# Predictions of a model fitted to DFT for real and hypothetical materials (not calculations)

compound	symmetry	theory	estimated band gap E_g [eV]
Mg8MnIr7F48	R-3	ML-HSE06	0.94
BaZrRh4	F-43m	ML-HSE06	0.00